Estimates, from a fitted model

For each compound: ML-estimated zero-frequency dielectric constant; ML-estimated thermal conductivity λ [W/(m K)]; ML-estimated heat of formation [eV atom⁻¹]; ML-estimated band-gap energy [eV]; ML-estimated melting temperature [kelvin]
BaGe3.84Ti0.16O9: 10 2.20 -2.23 4.51 1500
BaAl2Ge3H6O13: 7.3 2.19 -2.09 5.21 1100
CaSiGeO5: 13 4.52 -2.86 5.98 1600
Rh0.02Si0.98: 13 30.1 -0.04 1.06 1400
NaPrGeO4: 13 2.38 -2.74 4.92 1600
Zn2MgSi2O7: 7.3 3.91 -2.77 6.04 1700
Cs2Gd2Ti3O10: 50 1.38 -3.26 3.44 1700
NdTaMnO6: 26 2.56 -3.00 2.27 2000
monoclinic Y2S2.91Se0.09 (C2/m, No. 12): 15 2.27 -2.38 2.78 1900
MgRuF6: 5.5 3.09 -2.66 2.32 930
Y3O4Br: 11 4.78 -3.72 5.70 2400
Pa-3 CsI4: 6.8 0.373 -0.75 1.61 580
Bi0.1P0.9: 19 3.87 -0.04 0.46 950
trigonal Ba3Ta2FeO9 (P-3m1, No. 164): 29 2.13 -3.11 2.18 2100
GdAsH5CO7: 7.2 1.48 -1.65 5.57 760
Gd2Si4NiO12: 9 3.07 -3.18 5.35 1800